Estimates, from a fitted model

Columns: ML-estimated Debye temperature [K]; ML-estimated polycrystalline bulk modulus [gigapascals]; ML-estimated total thermal conductivity [W m⁻¹ K⁻¹]; ML-estimated average atomic volume [Å³]
BiSnS = 160 35 0.85 27.9
orthorhombic Ca1 Mg1 O5 Y2 (Immm) = 540 130 2.65 12.76
Br1 Hf1 Nb1 Te1 V1 = 230 64 2.64 21.3
Al1 Dy1 Ru1 = 270 110 13.2 18.78
Au1 P1 Y1 = 280 110 2.47 19.87
SbOs2 = 290 220 13.3 17.04
Mn2.66Ni2Pd3B2 = 330 170 14.6 11.90
Ba1 Ga4 Gd1 Pd2 = 250 75 13.3 20.6
La1 Ru4 Se12 = 290 90 2.01 20.3
Ag2 Al1 In1 Se4 = 190 50 0.60 25.6
Ni2 Sn2 Zr1 = 290 130 22.6 17.36
Nd1 Rh1 Si1 = 230 110 10.3 20.1
monoclinic P1 Rh1 S3 (C2/m) = 230 26 8.3 20.2
B4 Cr1 Dy1 = 810 220 13.0 9.86
hexagonal TiB1.37Si0.6 (P6/mmm) = 910 190 38.4 10.43
As5 P3 = 260 32 8.6 21.1